Surrogate-model predictions

Compound & Space group & System & Theory & Defect-pair binding energy for As_Hf(-3) + Be_i(0) → As_Hf–Be_i(-3) [eV] \\
\hline
monoclinic HfO2 & P21/c & As substituting for Hf and an extra Be atom between lattice sites on neighbouring sites & surrogate HSE06 & 1.68 \\